# Predictions of a model fitted to DFT for possibly hypothetical materials (not first-principles results)

With ML-r2SCAN+rVV10 with HSE06 band edges, we obtain for La on Ba's site in BaErAgSe3 [Cmcm] (in the growth that favours it most) (remark: further charges may be stable) a formation energy with the Fermi level at midgap of 0.67 eV.

Calculations on a Se$_{S}$ center in YAu$_{3}$S$_{3}$ [#70] (growth conditions giving the lowest defect formation energy) with ML-r2SCAN+rVV10 with HSE06 band edges (remark: further charges may be stable) yield a formation energy with the Fermi level at midgap of 0.14 eV.

Calculations on interstitial H in Ag2CdSiTe3Se [Cm] (in the growth that favours it most) with ML-r2SCAN+rVV10 with HSE06 band edges (remark: further charges may be stable) yield a formation energy with the Fermi level at midgap of 1.58 eV.

With ML-r2SCAN with HSE06 band edges, we obtain for a Cu$_{i}$ center in CaFe2O4-type BaLa$_{2}$O$_{4}$ (growth conditions giving the lowest defect formation energy) (remark: further charges may be stable) a formation energy with the Fermi level at midgap of 1.94 eV.

Calculations on O vacancy in Ni4Al6O13 [I-43m] (in the growth that favours it most) with ML-r2SCAN with HSE06 band edges (remark: further charges may be stable) yield a formation energy with the Fermi level at midgap of 2.45 eV.

With ML-r2SCAN+rVV10 with HSE06 band edges, we obtain for W on Nb's site in Rb2AgNbS4 [Fddd] (in the growth that favours it most) (remark: further charges may be stable) a formation energy with the Fermi level at midgap of 0.77 eV.

Calculations on a Pd$_{Cd}$ center in MgCd$_{2}$Te$_{2}$S [#36] (growth conditions giving the lowest defect formation energy) with ML-r2SCAN+rVV10 with HSE06 band edges (remark: further charges may be stable) yield a formation energy with the Fermi level at midgap of 1.55 eV.

Calculations on a V$_{Lu}$ center in Ac$_{4}$Lu$_{3}$Ge$_{4}$Rh$_{3}$O$_{23}$ [#29] (growth conditions giving the lowest defect formation energy) with ML-r2SCAN+rVV10 with HSE06 band edges (remark: further charges may be stable) yield a formation energy with the Fermi level at midgap of 1.64 eV.

Calculations on a Ni$_{i}$ center in RbBS$_{3}$ [#14] (growth conditions giving the lowest defect formation energy) with ML-r2SCAN with HSE06 band edges (remark: further charges may be stable) yield a formation energy with the Fermi level at midgap of 1.33 eV.

Calculations on a Sb$_{Se}$ center in Sn$_{2}$SiSe$_{4}$ [#19] with an ML model of the study of a defect (r2SCAN+rVV10, against HSE06's band edges) (remark: further charges may be stable) yield a formation energy of the defect with the Fermi level at mid-gap, under growth conditions that favour it of 0.82 eV.

Calculations on a P$_{S}$ center in Li$_{4}$MgZn$_{2}$S$_{5}$ [#115] with an ML model of the study of a defect (r2SCAN, against HSE06's band edges) (remark: further charges may be stable) yield a formation energy of the defect with the Fermi level at mid-gap, under growth conditions that favour it of 1.03 eV.

Calculations on Al on Mg's site in Mg2V2O7 [P21/c] (in the growth that favours it most) with ML-r2SCAN with HSE06 band edges (remark: further charges may be stable) yield a formation energy with the Fermi level at midgap of -0.31 eV.

Calculations on a H$_{i}$ center in CdTe [#181] (growth conditions giving the lowest defect formation energy) with ML-r2SCAN+rVV10 with HSE06 band edges (remark: further charges may be stable) yield a formation energy with the Fermi level at midgap of 1.47 eV.

Calculations on Eu on Ca's site in Ca3Ti2O7 [I4/mmm] (in the growth that favours it most) with ML-r2SCAN with HSE06 band edges (remark: further charges may be stable) yield a formation energy with the Fermi level at midgap of -0.92 eV.

Calculations on a C$_{Cl}$ center in Cs$_{2}$NaErCl$_{6}$ [#225] (growth conditions giving the lowest defect formation energy) with ML-r2SCAN+rVV10 with HSE06 band edges (remark: further charges may be stable) yield a formation energy with the Fermi level at midgap of 3.70 eV.

Calculations on a V$_{Te}$ center in LiMg$_{2}$GaTe$_{4}$ [#185] (growth conditions giving the lowest defect formation energy) with ML-r2SCAN+rVV10 with HSE06 band edges (remark: further charges may be stable) yield a formation energy with the Fermi level at midgap of 2.28 eV.